Rough figures, taken from calculations and perturbed at random

With approximate DFT-HSE06, we obtain for a nearest-neighbor Ga<sub>Sn</sub>–Sb<sub>Sn</sub> pair in rutile tin dioxide a complex binding energy (Ga<sub>Sn</sub><sup>•</sup> + Sb<sub>Sn</sub><sup>•</sup> → (Ga<sub>Sn</sub>-Sb<sub>Sn</sub>)<sup>••</sup>, energy cost of separating the pair) of -0.26 eV.

With approximate DFT-HSE06, we obtain for Ga on Sb's site next to Zn on Ga's site in zinc-blende GaSb (F-43m) a (-1/-2) level relative to the valence band maximum of 0.77 eV.

Calculations on a nearest-neighbor S<sub>P</sub>–Vac<sub>P</sub> pair in zinc-blende gallium phosphide with approximate DFT-HSE06 (remark: S_P–v_P can rearrange into a lower defect; v_P can rearrange into a lower defect) yield a complex binding energy (S<sub>P</sub><sup>•</sup> + Vac<sub>P</sub><sup>•</sup> → (S<sub>P</sub>-Vac<sub>P</sub>)<sup>••</sup>, energy cost of separating the pair) of 0.05 eV.

Calculations on a nearest-neighbor Mg<sub>Hf</sub>–Ti<sub>Hf</sub> pair in ordered Hf<sub>0.5</sub>Zr<sub>0.5</sub>O<sub>2</sub> (Pc) (alloy in an ordered configuration) with approximate DFT-HSE06 yield a complex binding energy (Mg<sub>Hf</sub>′′ + Ti<sub>Hf</sub><sup>×</sup> → (Mg<sub>Hf</sub>-Ti<sub>Hf</sub>)′′, energy cost of separating the pair) of 0.56 eV.

With approximate DFT-HSE06, we obtain for a nearest-neighbor Ti<sub>Si</sub>–C<sub>i</sub> pair in 4H-silicon carbide a complex binding energy (Ti<sub>Si</sub><sup>×</sup> + C<sub>i</sub><sup>×</sup> → (Ti<sub>Si</sub>-C<sub>i</sub>)<sup>×</sup>, energy cost of separating the pair) of 1.19 eV.

With approximate DFT-HSE06, we obtain for P on Si's site next to P on Si's site in alpha-quartz SiO2 (P3221) (remark: the host may rearrange around P_Si–P_Si(-2)) a complex binding energy (P<sub>Si</sub>′ + P<sub>Si</sub>′ → (P<sub>Si</sub>-P<sub>Si</sub>)′′, energy cost of separating the pair) of 0.69 eV.

Calculations on a nearest-neighbor S<sub>N</sub>–Vac<sub>Al</sub> pair in wurtzite aluminum nitride with approximate DFT-HSE06 (remark: S_N–v_Al can rearrange into a lower defect) yield a (0/-1) level relative to the valence band maximum of 2.46 eV.

Calculations on N on As's site next to a vacancy of Ga in zinc-blende GaAs (F-43m) with approximate DFT-HSE06 yield a (-2/-3) level's depth below the conduction band minimum of 0.7 eV.

With approximate DFT-HSE06, we obtain for Ag on Cd's site next to a vacancy of Cd in zinc-blende CdTe (F-43m) (remark: Ag_Cd–v_Cd(-3) is lower with its parts further apart; Ag_Cd–v_Cd can rearrange into a lower defect) a complex binding energy (Ag<sub>Cd</sub>′ + Vac<sub>Cd</sub>′′ → (Ag<sub>Cd</sub>-Vac<sub>Cd</sub>)′′′, energy cost of separating the pair) of -0.37 eV.

With approximate DFT-HSE06, we obtain for a nearest-neighbor Be<sub>In</sub>–Mg<sub>In</sub> pair in zinc-blende indium phosphide a (0/-2) level relative to the valence band maximum of 0.41 eV.

With approximate DFT-HSE06, we obtain for a nearest-neighbor B<sub>N</sub>–Mg<sub>B</sub> pair in h-boron nitride (P6<sub>3</sub>/mmc) a (+2/+1) level relative to the valence band maximum of 2.15 eV.

With approximate DFT-r2SCAN, we obtain for Zr migration by the interstitial mechanism in SnO (P4/nmm) (tetragonal, charge +2) (remark: In r2SCAN a form with the displaced host atom further from the guest, or the host further rearranged, lies up to 0.6 eV below the lowest compact form; The lowest form's or the saddle's largest moves, in the smaller cell and then in HSE06, add up to over 0.8 Å, so HSE06's value is less sure) a migration energy in the (0 0 1) plane of 2.31 eV.